Surrogate-model predictions

compound & theory & remark & work of separation [J/m^2] \\
\hline
P63/mcm Y5Ge3(10-10) on P-62m TaN(11-20) & ML-estimated r2SCAN+rVV10 & - & 3.2 \\
BeS(111)A on top of hexagonal BN(0001) & ML-estimated r2SCAN+rVV10 & - & 0.41 \\
Au(111) on top of TaRu(111) & ML-estimated r2SCAN+rVV10 & - & 3.42 \\
Pbcn V2C(010) on R-3m RbNdSe2(10-14) & ML-estimated r2SCAN+rVV10 & this method failed a lab check: work of separation & 1.45 \\
P6322 Ni3N(10-11) on Pmmn Ag3Sn(021) & ML-estimated r2SCAN+rVV10 & - & 2.99 \\
YSi(010) on top of BaMg2P2(10-11) & ML-estimated r2SCAN+rVV10 & this method failed a lab check: work of separation & 1.19 \\
YPd3(100) on top of NdPdBi(110) & ML-estimated r2SCAN+rVV10 & this method failed a lab check: work of separation & 2.63 \\
YZn(110) on top of ThGe(100) & ML-estimated r2SCAN+rVV10 & - & 1.87 \\
Fm-3m HfN(100) on Pm-3m ThTe(100) & ML-estimated r2SCAN+rVV10 & - & 2.43 \\
PrCd(100) on top of CaSe(100) & ML-estimated r2SCAN+rVV10 & this method failed a lab check: work of separation & 0.75 \\
Fm-3m Al(111) on Cmcm Pd3S(001) & ML-estimated r2SCAN+rVV10 & - & 3.06 \\
LaZn(100) on top of FeNi3(100) & ML-estimated r2SCAN+rVV10 & - & 3.79 \\
Nb3Au(100) on top of Y2C3(100) & ML-estimated r2SCAN+rVV10 & - & 2.69 \\
ScB2(11-20) on top of SnO2(100) & ML-estimated r2SCAN+rVV10 & this method failed a lab check: work of separation & 3.42 \\
TiAl(001) on top of PtTe2(0001) & ML-estimated r2SCAN+rVV10 & - & 2.41 \\
Mo3Si(110) on top of Co2MnSi(110) & ML-estimated r2SCAN+rVV10 & - & 4.42 \\
Pm-3m SmRh(111) on Fm-3m Be2C(111) & ML-estimated r2SCAN+rVV10 & this method failed a lab check: work of separation & 2.19 \\
Pm-3m SrHg(100) on Pm-3m YB6(110) & ML-estimated r2SCAN+rVV10 & - & 2.65 \\
TaSi2(0001) on top of YCu5(11-21) & ML-estimated r2SCAN+rVV10 & - & 3.58 \\
Fm-3m LiH(100) on P-43m Cu3TaS4(100) & ML-estimated r2SCAN+rVV10 & - & 0.75 \\
Mo3Ge(100) on top of BaNiF6(10-10) & ML-estimated r2SCAN+rVV10 & this method failed a lab check: work of separation & 2.69 \\
LaH2(110) on top of Sb2AsS2(20-1) & ML-estimated r2SCAN+rVV10 & this method failed a lab check: work of separation & 1.48 \\
Pb(100) on top of Cs2HgO2(101) & ML-estimated r2SCAN+rVV10 & this method failed a lab check: work of separation & 0.4 \\
RuAl(111) on top of CuS(0001) & ML-estimated r2SCAN+rVV10 & - & 2.79 \\